Learned estimates of DFT results

CaIn2Se4 (calcium indium selenide) (R-3m), vacant Ca site
functional: ML-DD-RSH-CAM
remark: further charges may be stable
transition level above valence band (0/-1): 0.76 eV

amorphous Si14Sn9Se77
functional: ML-r2SCAN with HSE06's shift
remark: a learned potential made the glass; this method failed a lab check
predicted Tauc gap: 1.43 eV

AgCdInSe3 (I-42d), Cd on Ag's site
functional: ML-r2SCAN+rVV10 with HSE06 band edges
remark: further charges may be stable
transition level above valence band (0/-1): 1.34 eV

α-In2Se3 monolayer (tetrahedral In down)/TaS2 interface
functional: ML-r2SCAN+rVV10
unrelaxed work of separation: 0.25 J/m²